Estimates from a network trained on simulations (not calculations).

- K4CaMo3O12 (potassium calcium molybdenum oxide) (P-1, no. 2): ML-DFT-r2SCAN estimated band gap 4.72 eV